# Surrogate-model predictions for possibly hypothetical materials (not first-principles results)

InGa7P8 in F-43m, Mg on Ga's site
functional: ML-r2SCAN with HSE06 band edges
remark: further charges may be stable
charge-state transition level (0/-1) referenced to the VBM: 0.05 eV

(001)-oriented tetragonal Hf3Si2 surface in P4/mbm
functional: ML-r2SCAN+rVV10
work function φ: 3.97 eV

double perovskite Ca2CrSbO6, point defect V_Ca^{0}, Ca-rich growth conditions
functional: ML-r2SCAN+U
E_form: 8.56 eV

(001)-oriented orthorhombic VCoNiPt surface in Pmmm
functional: an ML model of the study of adsorption in HSE06+D4 (starting from r2SCAN's structures)
energy change on hydrogen adsorption using the HSE06 hybrid functional with Grimme's D4 dispersion: -0.85 eV

(100)-oriented monoclinic Pd2Bi3Sb surface in P21
functional: ML-BEEF-vdW, on RPBE's structures
energy of adsorption Ead of oxygen at the BEEF-vdW level: 1.15 eV

CaZnSnN2 in R3m
functional: ML-DFT-r2SCAN
shear modulus: 47.9 GPa

amorphous Si88Nb12 oxide
functional: ML-r2SCAN+rVV10
remark: a learned potential made the glass
formation energy E_f: -2.96 eV per atom

tetragonal Ni3P(110) on top of rhombohedral BaTiF6(01-12)
functional: ML-r2SCAN+rVV10
remark: this method failed a lab check
interfacial work of separation: 0.41 J m-2

orthorhombic LiAgZnSe2 in Cmme
functional: ML-r2SCAN+rVV10
me*: 0.29 mₑ

tetragonal InPS4(100) on top of spinel Co3O4(100)
functional: ML-r2SCAN+rVV10
remark: this method failed a lab check
interfacial work of separation: 1.43 J m-2

monoclinic Sr3Si2As4 in C2/c, point defect Se_As, under the most favorable growth conditions for the defect
functional: ML-r2SCAN+rVV10 with HSE06 band edges
remark: further charges may be stable
defect formation energy at mid-gap: 0.63 eV

HfZrFe4 in F-43m, (111) surface
functional: ML-RPBE
OH adsorption energy (RPBE): -1.72 eV

monoclinic Ca15Zr14SbO42 in P21, for T = 300 K
functional: ML-DFT-r2SCAN
phonon thermal conductivity of the isotopically pure crystal: 2.75 W/m-K

rhombohedral CoGaGe in R-3m
functional: ML-DFT-r2SCAN
predicted VBM–CBM gap: 0.00 eV

Lu5Tl3 in P63/mcm
functional: ML-DFT-r2SCAN
bulk modulus B: 62 GPa

Bi2Mg4O9 in P-3c1, (0001) surface
functional: ML-r2SCAN+rVV10
E_vac − E_VBM: 6.04 eV

monoclinic dilithium manganese silicate in Pc
functional: ML-r2SCAN+U
remark: without LO-TO splitting
highest optical phonon frequency at Γ: 921 1/cm

orthorhombic HoMnPS in Pmn21
functional: ML-r2SCAN+rVV10
bulk modulus B: 79 GPa

(112)-oriented monoclinic CsGeSe2 surface in C2/m
functional: ML-DFT-r2SCAN
γ_surf: 0.16 J m-2

(31-1)-oriented monoclinic Zn2Ti3O8 surface in C2/m
functional: ML-DFT-r2SCAN
γ_surf: 0.82 J m-2

rhombohedral ordered Ba1.5Sr1.5IrRuO9 in R-3c
functional: ML-r2SCAN and HSE06
static εr: 19.4

tetragonal Ra2Ca4Fe2TeH14 in I4/mmm
functional: ML-DFT-HSE06
predicted VBM–CBM gap: 3.03 eV

(102)-oriented monoclinic C4H2KN3O surface in P21/c, from the bulk band edges
functional: ML-DFT-HSE06
E_vac − E_VBM: 6.65 eV

Na4Si2Se3S3 in Cc, (101) surface
functional: ML-r2SCAN+rVV10
γ_surf: 0.38 J m-2

ScPd3 on top of GaN(10-10)
functional: ML-DFT-r2SCAN
energy per unit interface area: 0.85 J m-2

orthorhombic CaY2Au4Al in C222
functional: ML-DFT-r2SCAN
bulk modulus B: 87 GPa

(013)-oriented orthorhombic ThZr2Bi surface in Fmmm
functional: ML-r2SCAN+rVV10
work function φ: 3.57 eV

AgTaO3/LaAl0.25Lu0.75O3 on SrTiO3(001)
functional: an ML model of a dielectric-dependent hybrid+SOC
remark: this method failed a lab check
CBM of LaAl0.25Lu0.75O3 relative to AgTaO3: 3.06 eV

Ca2Mg3CdTe6 in C2/c, Lu on Ca's site
functional: ML-DFT-HSE06
remark: further charges may be stable
charge-state transition level (+1/0) referenced to the VBM: 1.81 eV

monoclinic ZrZn11Cu3Pd in C2/m
functional: ML-DFT-r2SCAN
bulk resistivity at room temperature: 22.8 μΩ-cm

amorphous HfO2 covered by Al3Ga
functional: ML-DFT-r2SCAN
remark: a learned potential made the glass
unrelaxed W_sep: 1.98 J m-2

CaS in Fm-3m, (100) surface
functional: ML-DFT-r2SCAN
γ_surf: 0.50 J m-2